Machine-learning estimates for real and hypothetical materials

Task: estimate the ML-r²SCAN result for Rh2Li2GeS6 [C2/m, No. 12].
Answer: bandgap (r2SCAN, SOC not included) 1.56 eV

Task: estimate the ML-r2SCAN+rVV10 with HSE06 band edges result for Cmc21 BaMgF4(010) on P4/nmm Bi2OS2(001).
Answer: ΔEc (BaMgF4 relative to Bi2OS2) 3.91 eV

Task: estimate the ML-r²SCAN result for Zn2AuAgSr [Imm2, No. 44].
Answer: net spin moment 0.000 μB per atom

Task: estimate the ML-r2SCAN+rVV10 result for Cmcm Pd3S(001) on Pm-3m BaMoO3(110), fit 2.
Answer: interface dipole Δ 1.09 eV

Q: What does ML-r2SCAN+U+rVV10 give for Sn2MnGeO6 [P-1, No. 2]?
A: The longitudinal sound velocity is 5.00 km s⁻¹.

Task: estimate the ML-r2SCAN+rVV10 shifted to the HSE06 gap result for LaNaS2 [P21/c].
Answer: static refractive index n(0) 2.26

Task: estimate the ML-r²SCAN result for Al3V9In16C8 [P-421m].
Answer: RMS Fermi velocity 3.59 ×10⁵ m/s

Q: What does ML-r2SCAN+rVV10 give for PbTiSe4 [P2/m, No. 10]?
A: The lightness (L*) is 64.9.

Q: What does ML-r²SCAN give for Gd2Mg2O5 [R-3m]?
A: The atomization energy per atom is 6.08 eV/atom.

Task: estimate the ML-r²SCAN result for AlCu4La2Ge3 [P-4m2, No. 115].
Answer: minimum Drude plasma frequency over polarization directions 3.76 eV

Q: What does ML-r2SCAN+U shifted to the HSE06 gap give for K5NaSc2Te6O24 [C2/m, No. 12]?
A: The direct-transition absorption onset at α = 1 × 10⁴ cm⁻¹ is 3.96 eV.

Task: estimate the ML-r²SCAN result for Zn12Zr [I4/mmm, No. 139].
Answer: avg. Im ε_inter for λ from 800 to 2500 nm 34.3